Output of a DFT surrogate for possibly hypothetical materials (not simulated directly).

At the ML-r2SCAN+rVV10 with HSE06 band edges level, the Pt(100) [Fm-3m]/PtAs2(100) [Pa-3] interface (remark: this method failed a lab check) shows an n-type SBH of 0.3 eV.

According to ML-r2SCAN+U, NaCoTaO4 (Pbcn) has a formation enthalpy of -2.4 eV atom⁻¹.

At the ML-r2SCAN with HSE06's shift level, amorphous Zn37W24Sn23S16 oxide (remark: a learned potential made the glass; this method failed a lab check) shows a predicted Eg (Tauc) of 4.0 eV.

At the ML-DFT-r2SCAN level, CuMg2(AsO4)2 (P-1) shows a shear modulus of 43 GPa.

According to ML-r2SCAN with HSE06 band edges, P vacancy in LiCaMg2ZnP3 (P21/m) (remark: further charges may be stable) has an E(+/0) - E_VBM of 1.5 eV.

At the ML-r2SCAN+rVV10 level, the monolayer ZrNCl/RhTe2 interface shows an unrelaxed work of separation W_sep of 0.2 J m⁻².

According to ML-DFT-r2SCAN, a single Fe ↔ In site swap in cubic In7Fe3 (Im-3m) (charge: 0) has an energy cost of swapping two nearby atoms of 1.5 eV.

At the ML-DFT-r2SCAN level, monoclinic Re3GaVTa (P21/m) shows an intraband plasma frequency of 3.5 eV.

At the ML-r2SCAN+rVV10 level, the (102) facet of monoclinic SnTe3 (P21) shows a surface energy of 0.3 J m⁻².

At the ML-DFT-r2SCAN level, tetragonal AlZnCu2La (I-4m2) shows a formation enthalpy of -0.3 eV atom⁻¹.

According to ML-r2SCAN+rVV10 with HSE06 band edges, Ibam Ba2ZnBi2(011) on P63/mmc K3Sb(10-10), fit 2 has a hole barrier from Ba2ZnBi2 into K3Sb of 0.7 eV.

At the ML-DFT-r2SCAN level, largely disordered Pb3Ti deposited on amorphous ZrO2, interfacial oxygen 4.5 nm⁻² (remark: a learned potential made the glass; this method failed a lab check) shows a gate electrode EWF of 4.0 eV.

At the ML-r2SCAN with HSE06 band edges level, N on O's site in SrZnO2 (Pnma) (in the growth that favours it most) (remark: further charges may be stable) shows a formation energy (EF = Eg/2) of 2.3 eV.

According to ML-DFT-r2SCAN, tetragonal Ir4Tm5Ge10 (P4/mbm) has an incompressibility of 129 GPa.

According to ML-DFT-HSE06, tetragonal Mg2Li2SbAs (I-42d) has a predicted electronic band gap of 1.8 eV.

At the ML-DFT-r2SCAN level, orthorhombic PtRu5Sc6 (Immm) shows a predicted electronic band gap of 0.0 eV.